At the ML-r²SCAN with hybrid band edges level, the 4H-SiC/La0.6Si0.4O1.24N0.31 interface (remark: a learned potential made the glass; this method failed a lab check) shows an electron barrier of 1.12 eV.

At the ML-r²SCAN with hybrid band edges level, the WS2 monolayer/BO1.09N0.27 interface (remark: a learned potential made the glass; this method failed a lab check) shows an electron barrier of 2.97 eV.

At the ML-r²SCAN with hybrid band edges level, the Ge/Al2Ti2O7 interface (remark: a learned potential made the glass; this method failed a lab check) shows an electron barrier of 1.59 eV.

According to ML-r²SCAN with hybrid band edges, the InAs/ScO1.29N0.14 interface (remark: a learned potential made the glass; this method failed a lab check) has an electron barrier of 3.11 eV.

At the ML-r²SCAN with hybrid band edges level, the Ge/Hf0.7Sc0.3O1.35N0.34 interface (remark: a learned potential made the glass; this method failed a lab check) shows an electron barrier of 2.17 eV.

According to ML-r²SCAN with hybrid band edges, the GaN/Tm2O3 interface (remark: a learned potential made the glass; this method failed a lab check; 4f levels left out) has an electron barrier of 1.33 eV.

At the ML-r²SCAN with hybrid band edges level, the GaN/Zn0.8Si0.2O0.87As0.22 interface (remark: a learned potential made the glass; this method failed a lab check) shows an electron barrier of 0.35 eV.

At the ML-r²SCAN with hybrid band edges level, the InGaSb2/NbO1.52N0.65 interface (remark: a learned potential made the glass; this method failed a lab check) shows an electron barrier of 1.04 eV.

According to ML-r²SCAN with hybrid band edges, amorphous Hf0.7Sn0.3O1.71N0.19 on InGaAs2 (remark: a learned potential made the glass; this method failed a lab check) has an electron barrier of 1.65 eV.

According to ML-r²SCAN with hybrid band edges, amorphous Hf0.7Ta0.3O2.15 on 4H-SiC (remark: a learned potential made the glass; this method failed a lab check) has an electron barrier of 0.64 eV.

According to ML-r²SCAN with hybrid band edges, the WS2 monolayer/Sm0.7Al0.3O1.5 interface (remark: a learned potential made the glass; this method failed a lab check; 4f levels left out) has an electron barrier of 2.99 eV.

At the ML-r²SCAN with hybrid band edges level, the WS2 monolayer/Ho2Ti2O7 interface (remark: a learned potential made the glass; this method failed a lab check; 4f levels left out) shows an electron barrier of 1.60 eV.

According to ML-r²SCAN with hybrid band edges, the MoSe2 monolayer/Ta0.7Y0.3O2.2 interface (remark: a learned potential made the glass; this method failed a lab check) has an electron barrier of 1.24 eV.

At the ML-r²SCAN with hybrid band edges level, amorphous Sn0.9Al0.1O1.95 on monolayer WS2 (remark: a learned potential made the glass; this method failed a lab check) shows an electron barrier of -1.68 eV.

At the ML-r²SCAN with hybrid band edges level, the WS2 monolayer/P2O5 interface (remark: a learned potential made the glass; this method failed a lab check) shows an electron barrier of 2.28 eV.

At the ML-r²SCAN with hybrid band edges level, the 4H-SiC/Mg0.9Hf0.1O1.1 interface (remark: a learned potential made the glass; this method failed a lab check) shows an electron barrier of -0.03 eV.